Compound & Symmetry & Case & Theory & Remark & Result \\
\hline
orthorhombic SnIn2O5 & #63 & C dopant on an O site, at the defect's most favorable μ limit & ML-r2SCAN with HSE06 band edges & further charges may be stable & formation energy ΔEf with the Fermi level at the center of the bandgap 3.06 eV \\
hexagonal perovskite Ru2TmBa3O9 & - & Tm self-interstitial, at the defect's most favorable μ limit & ML-r2SCAN with HSE06 band edges & further charges may be stable & formation energy ΔEf with the Fermi level at the center of the bandgap 4.46 eV \\
orthorhombic GaVO4 (gallium orthovanadate) & #63 & O self-interstitial, at the defect's most favorable μ limit & ML-r2SCAN with HSE06 band edges & further charges may be stable & formation energy ΔEf with the Fermi level at the center of the bandgap 3.17 eV \\
monoclinic AlBiSiO5 & #14 & Ag dopant on an Al site & an ML model of the study of a defect (r2SCAN, against HSE06's band edges, with one trapped carrier's self-interaction removed) & further charges may be stable & formation energy of the defect with the Fermi level at mid-gap, under growth conditions that favour it 1.88 eV \\
trigonal HfSe2 (hafnium(IV) selenide) & #164 & Al dopant on a Hf site, at the defect's most favorable μ limit & ML-r2SCAN+rVV10 with HSE06 band edges & further charges may be stable & formation energy ΔEf with the Fermi level at the center of the bandgap 0.48 eV \\
monoclinic Fe2GeO5 & #14 & vacancy on the O sublattice, at the defect's most favorable μ limit & ML-r2SCAN+rVV10 with HSE06 band edges & further charges may be stable & formation energy ΔEf with the Fermi level at the center of the bandgap 0.98 eV \\
trigonal Sc2Ge2SeS4 & #164 & vacancy on the S sublattice, at the defect's most favorable μ limit & ML-r2SCAN+rVV10 with HSE06 band edges & further charges may be stable & formation energy ΔEf with the Fermi level at the center of the bandgap 2.04 eV \\
Mn2SnO6 & P-31m & Sc on Mn's site & an ML model of the study of a defect (r2SCAN, against HSE06's band edges, with one trapped carrier's self-interaction removed) & further charges may be stable & formation energy of the defect with the Fermi level at mid-gap, under growth conditions that favour it 2.18 eV \\
monoclinic CdAg2GeTe2Se2 & #5 & I dopant on a Te site, at the defect's most favorable μ limit & ML-r2SCAN+rVV10 with HSE06 band edges & further charges may be stable & formation energy ΔEf with the Fermi level at the center of the bandgap 0.95 eV \\
In2Ge2O7 & Fd-3m & Ge on In's site, in the growth that favours it most & ML-r2SCAN with HSE06 band edges & further charges may be stable & formation energy ΔEf with the Fermi level at the center of the bandgap 0.32 eV \\
monoclinic RuMg3I8 & #10 & Ag dopant on a Mg site & an ML model of the study of a defect (r2SCAN+rVV10, against HSE06's band edges) & further charges may be stable & formation energy of the defect with the Fermi level at mid-gap, under growth conditions that favour it -0.28 eV \\
orthorhombic CrBeCsSe3 & #63 & interstitial Fe atom, at the defect's most favorable μ limit & ML-r2SCAN+rVV10 with HSE06 band edges & further charges may be stable & formation energy ΔEf with the Fermi level at the center of the bandgap 1.98 eV \\
hexagonal InSb (indium monoantimonide) & #186 & Tb dopant on an In site & an ML model of the study of a defect (r2SCAN+rVV10, against HSE06's band edges) & further charges may be stable & formation energy of the defect with the Fermi level at mid-gap, under growth conditions that favour it 1.64 eV \\
GaSe & P-6m2 & O on Se's site, in the growth that favours it most & ML-r2SCAN+rVV10 with HSE06 band edges & further charges may be stable & formation energy ΔEf with the Fermi level at the center of the bandgap 0.90 eV \\
rhombohedral SnZrO3 & #148 & Mg dopant on a Zr site & an ML model of the study of a defect (r2SCAN+rVV10, against HSE06's band edges) & further charges may be stable & formation energy of the defect with the Fermi level at mid-gap, under growth conditions that favour it 0.29 eV \\
HgCdSi2As4 & I-4 & La on Cd's site, in the growth that favours it most & ML-r2SCAN+rVV10 with HSE06 band edges & further charges may be stable & formation energy ΔEf with the Fermi level at the center of the bandgap 1.85 eV \\
tetragonal SnZnCs2 & #141 & Ti dopant on a Zn site, at the defect's most favorable μ limit & ML-r2SCAN with HSE06 band edges & further charges may be stable & formation energy ΔEf with the Fermi level at the center of the bandgap 1.44 eV \\
triclinic ordered Hf0.75Zr0.25O2 & #1 & N dopant on an O site, at the defect's most favorable μ limit & ML-r2SCAN with HSE06 band edges & further charges may be stable & formation energy ΔEf with the Fermi level at the center of the bandgap 1.15 eV \\
tetragonal Cu2CdGeSe4 (copper cadmium germanium selenide) & #121 & Sb dopant on a Se site, at the defect's most favorable μ limit & ML-r2SCAN with HSE06 band edges & further charges may be stable & formation energy ΔEf with the Fermi level at the center of the bandgap 1.38 eV \\
triclinic ScPSe3S & #2 & vacancy on the Se sublattice, at the defect's most favorable μ limit & ML-r2SCAN+rVV10 with HSE06 band edges & further charges may be stable & formation energy ΔEf with the Fermi level at the center of the bandgap 1.07 eV \\
YVTe4 & I41/a & V vacancy, in the growth that favours it most & ML-r2SCAN with HSE06 band edges & further charges may be stable & formation energy ΔEf with the Fermi level at the center of the bandgap 1.21 eV \\
tetragonal BaMoO4 (barium molybdate(VI)) & #88 & N dopant on an O site, at the defect's most favorable μ limit & ML-r2SCAN with HSE06 band edges & further charges may be stable & formation energy ΔEf with the Fermi level at the center of the bandgap 2.45 eV \\
monoclinic Hf2BaO5 & #12 & Dy dopant on a Hf site, at the defect's most favorable μ limit & ML-r2SCAN with HSE06 band edges & further charges may be stable & formation energy ΔEf with the Fermi level at the center of the bandgap -0.19 eV \\
rhombohedral PbCd3BeS9 & #160 & vacancy on the Be sublattice, at the defect's most favorable μ limit & ML-r2SCAN with HSE06 band edges & further charges may be stable & formation energy ΔEf with the Fermi level at the center of the bandgap 0.10 eV \\
triclinic FeGa2AlSbAs2P & #1 & interstitial H atom & an ML model of the study of a defect (r2SCAN, against HSE06's band edges) & further charges may be stable & formation energy of the defect with the Fermi level at mid-gap, under growth conditions that favour it 1.37 eV \\
DyOF & R-3m & interstitial H, in the growth that favours it most & ML-r2SCAN with HSE06 band edges & further charges may be stable & formation energy ΔEf with the Fermi level at the center of the bandgap 1.56 eV \\
monoclinic ordered SiSe0.5S1.5 & #8 & Al dopant on a Si site, at the defect's most favorable μ limit & ML-r2SCAN+rVV10 with HSE06 band edges & further charges may be stable & formation energy ΔEf with the Fermi level at the center of the bandgap 0.34 eV \\
Sr2ZnBiP & P21/m & Bi vacancy, in the growth that favours it most & ML-r2SCAN+rVV10 with HSE06 band edges & further charges may be stable & formation energy ΔEf with the Fermi level at the center of the bandgap 2.27 eV \\
antifluorite magnesium methanide & - & Sn dopant on a Mg site, at the defect's most favorable μ limit & ML-r2SCAN with HSE06 band edges & further charges may be stable & formation energy ΔEf with the Fermi level at the center of the bandgap 1.48 eV \\
YTaO4 & C2/c & interstitial Mg & an ML model of the study of a defect (r2SCAN, against HSE06's band edges) & further charges may be stable & formation energy of the defect with the Fermi level at mid-gap, under growth conditions that favour it 0.17 eV \\
monoclinic MoErO4Cl & #12 & In dopant on a Mo site, at the defect's most favorable μ limit & ML-r2SCAN with HSE06 band edges & further charges may be stable & formation energy ΔEf with the Fermi level at the center of the bandgap 5.63 eV \\
triclinic V8BaO21 & #2 & Ru dopant on a vanadium site & an ML model of the study of a defect (r2SCAN, against HSE06's band edges) & further charges may be stable & formation energy of the defect with the Fermi level at mid-gap, under growth conditions that favour it 1.01 eV \\